Approximate values from a learned model for possibly hypothetical materials (not first-principles results).

crystal, space group, case, method, position of filled surface states above the valence band edge [eV]
Ba2BeC6O6N6(0001), R-3, -, ML-r2SCAN meta-GGA, 0.135
MgSnO3(11-20), R-3, -, ML-r2SCAN meta-GGA, 0.95
Y2Zr2O7, C2/m, (010) surface, ML-r2SCAN meta-GGA, 0.298
GaVO4(100), C2221, -, ML-r2SCAN meta-GGA, 0.301